Estimates from a network trained on simulations.

[ML-r2SCAN+rVV10] CuRbCl4 (C2/c): effective mass (holes) = 5.0 mₑ
[ML-r2SCAN+U+rVV10] ZnPtCl6 (C2/c): effective mass (holes) = 3.4 mₑ
[ML-r2SCAN+rVV10] Ba2Te2S5 (P-1): effective mass (holes) = 0.98 mₑ
[ML-HSE06 with spin-orbit coupling where it matters, averaged at 300 K, over all directions] Ac2CaB10O19 (C2): average hole effective mass (HSE06) = 7.1 mₑ
[ML-r2SCAN+rVV10] tungsten difluoride dioxide (P21/c): effective mass (holes) = 4.1 mₑ
[ML-r2SCAN+U] Ni2CaBa2B2O8 (C2/m): effective mass (holes) = 3.7 mₑ
[ML-r2SCAN+U] Fe4SrC2O11 (R3m): effective mass (holes) = 3.20 mₑ
[ML-r2SCAN+U] MnCoZnF6 (P-31c): effective mass (holes) = 8.2 mₑ
[ML-r2SCAN+rVV10] Ga4ZnVSe8 (Pnnm): effective mass (holes) = 8.3 mₑ
[ML-r2SCAN+U] NbCoSr3O7 (Cm): effective mass (holes) = 0.88 mₑ
[ML-HSE06 with spin-orbit coupling where it matters, averaged at 300 K, over all directions] MnZrSe3 (Cmm2), carriers: both: average hole effective mass (HSE06) = 0.68 mₑ
[ML-r2SCAN+U] VPuTlCl6 (P-31c): effective mass (holes) = 17.6 mₑ
[ML-r2SCAN] BeKCl2F (Pnma): effective mass (holes) = 4.3 mₑ
[ML-r2SCAN+U] CuNi2(AsO4)2 (P-1): effective mass (holes) = 7.4 mₑ
[ML-r2SCAN+rVV10] Cd3SbI2Cl (P1): effective mass (holes) = 0.54 mₑ
[ML-r2SCAN] IrBO3 (P-1): effective mass (holes) = 1.87 mₑ